Ti2VGe3 (Immm) by ML-DFT-r2SCAN -> electrical resistivity at 300 K 57 micro-ohm cm
CaTa4Si4 (Pbam) by ML-DFT-r2SCAN -> electrical resistivity at 300 K 82 micro-ohm cm
orthorhombic Sr4Y6Al25Ag7 (Cmcm) by ML-DFT-r2SCAN -> electrical resistivity at 300 K 44.5 micro-ohm cm
hexagonal LuNiIn (P-62m) by ML-DFT-r2SCAN -> electrical resistivity at 300 K 35.5 micro-ohm cm